Approximate values from a learned model for real and hypothetical materials (not simulated directly):

ML-r2SCAN+rVV10 run on Cmcm ZrSi(010) on Fd-3m ZnCr2O4(111) (remark: this method failed a lab check) finished: work of separation = 2.04 J/m²